Properties predicted by machine learning for possibly hypothetical materials (not simulated directly):

Crystal, Symmetry, System, Functional, Variation of the total magnetic moment [Bohr magnetons]
Mg3IrSe6, R-3, "neutral Se vacancy, Se-rich", ML-r2SCAN, 0.01
Pt2AlB2, Cmmm, "neutral B vacancy, B-rich", ML-r2SCAN, -0.01
hexagonal La₃TiZn₅, P6₃/mcm, "neutral lanthanum monovacancy, in the lanthanum-rich limit", ML-r2SCAN+rVV10, 0.08
hexagonal molybdenum digermanide (MoGe₂), P6₂22, "neutral molybdenum monovacancy, in the molybdenum-rich limit", ML-r2SCAN, 0.00
hexagonal Th₅Ir₃O₁₂, P-62m, "neutral oxygen monovacancy, in the oxygen-rich limit", ML-r2SCAN, 0.01
triclinic mercury(II) tellurite (HgTeO₃), P-1, "neutral mercury monovacancy, in the mercury-rich limit", ML-r2SCAN, 0.12
orthorhombic Sr₄La₂Cu₆O₁₃, Fmmm, "neutral oxygen monovacancy, in the oxygen-rich limit", ML-r2SCAN, 0.01
monoclinic Cs₆ZnHgTe₈Se₃, C2/c, "neutral zinc monovacancy, in the zinc-rich limit", ML-r2SCAN+rVV10, 0.00
Nb3Co2Ge3, Cmcm, "neutral Co vacancy, Co-rich", ML-r2SCAN, 1.00
cubic Ti₂RuLa, Fm-3m, "neutral ruthenium monovacancy, in the ruthenium-rich limit", ML-r2SCAN, 0.03
SrTaO2N, Pmc21, "neutral N vacancy, N-rich", ML-r2SCAN+U, 0.03
tetragonal NbCa, P4/mmm, "neutral niobium monovacancy, in the niobium-rich limit", ML-r2SCAN, 0.00